compound  symmetry  method  vibrational free energy (298 K) [meV/atom]
Ba₄HfIr₃O₁₂  #166  ML-r2SCAN  19
Mg7Cr(BS3)6  P-1  ML-r²SCAN+U  24